Surrogate-model predictions for known or invented materials (not first-principles results)

Compound & Symmetry & Theory & Plasma frequency [eV] \\
\hline
Y$_{2}$Mo$_{3}$Si$_{4}$ & Pnma & ML-r²SCAN & 1.19 \\